* W (Pm-3n), dilute Bi solute: ML-r2SCAN meta-GGA impurity solution energy relative to its pure element 3.85 eV
* ScMgGe2 (P4/mmm): ML-r2SCAN meta-GGA rigidity modulus 27.6 GPa